Please note that all values here are machine-learned estimates of the indicated method's results, not actual calculations or measurements. Some random noise has been added.

As for the complex formed by a hydrogen-on-carbon substitution and a chlorine interstitial defect in zinc-blende SiC, the E_bind (neutral pair from neutral constituents, > 0 is attractive) with ML-predicted HSE06 hybrid DFT comes out at 5.5 eV.
For a complex of substitutional Al on the Si site and substitutional Be on the Ge site in zinc-blende GeSi (ordered alloy), the binding energy (positive if they attract) (between neutral defects) expected from ML-predicted HSE06 hybrid DFT is 0.07 eV.
Evaluating the pairing energy (neutral defects, > 0 is attractive) for a vacancy of Y next to interstitial Ni in cubic Y2O3 (Ia-3) with ML-predicted HSE06 hybrid DFT gives 7.43 eV.
For the interstitial binding energy (relative to the existing neutral cluster and a distant neutral interstitial, positive if bound) of the defect in diamond cubic Si made by adding B at an interstitial site to the dopant-decorated vacancy Be3V, ML-predicted HSE06 hybrid DFT yields 3.2 eV.
For a system consisting of the TiSi2 (C54)/SiGe(110) heterointerface hosting an interstitial Mn atom (remark: an idealized interface), the ML-predicted r2SCAN meta-GGA segregation energy (negative when the best interface site is more stable than a site inside the semiconductor) is -2.5 eV.
Method: ML-predicted HSE06 hybrid DFT; property: binding energy of the complex (neutral defects, positive = bound); structure: a pair made of a Hf substitutional and a Na interstitial in diamond cubic elemental silicon (Fd-3m); value: 1.1 eV.
As for the vacancy-dopant cluster Mg3V in diamond cubic Si (Fd-3m) with one H atom in an interstitial position attached, the attachment energy (one extra neutral interstitial joining a neutral cluster, positive if bound) with ML-predicted HSE06 hybrid DFT comes out at 2.4 eV.
Turning to interstitial vanadium at the Si(100) face beneath a layer of WGe2 (remark: an idealized interface), the ML-predicted r2SCAN meta-GGA dopant segregation energy (best interface site relative to the semiconductor interior, negative if the interface is preferred) amounts to about -1.3 eV.
The entry for C40-type NbSi2(11-21) coated with Au(111), with C at an areal density of 12.1 nm^-2 at the boundary (remark: not checked against measurements) records the ML-predicted r2SCAN meta-GGA impurity-modified work of separation as 0.4 J m-2.
In ML-predicted HSE06 hybrid DFT, the binding energy (positive if they attract) (between neutral defects) associated with substitutional bromine on the carbon site neighboring substitutional bismuth on the carbon site (Br<sub>C</sub>–Bi<sub>C</sub>) in 3C-SiC (#216) is 0.0 eV.
For the Ga-on-Ge substitution at the Ge(100) face beneath a layer of Sn (white tin) (remark: an idealized interface), the interface segregation energy (lowest-energy interface site minus semiconductor bulk site) at the ML-predicted r2SCAN meta-GGA level of theory is -0.3 eV.
ML-predicted r2SCAN meta-GGA predicts the dopant segregation energy for a single Al interstitial at the interface that Ge(111) forms with CoSi2 (remark: an idealized interface) to be about -1.8 eV.
For Sb(0001)/cubic perovskite-type KMgF3(110) with 1.1e15 Cl atoms per square centimetre between film and substrate (remark: not checked against measurements), ML-predicted r2SCAN meta-GGA gives the relaxed work of separation (cost per unit area of detaching the film, with the impurity on the more favourable face) as 0.2 J m-2.
Here the dopant segregation energy for substitutional Be on the Si site at the interface that Si(111) forms with CaGe2 (remark: an idealized interface) is given by ML-predicted r2SCAN meta-GGA as about -0.7 eV.
Density functional theory with ML-predicted r2SCAN meta-GGA puts the impurity-modified work of separation for the Rh(111)/HfO2(001) (tetragonal zirconia type) junction incorporating 7.9e14 atoms/cm² of H (remark: not checked against measurements) at 0.5 J m-2.
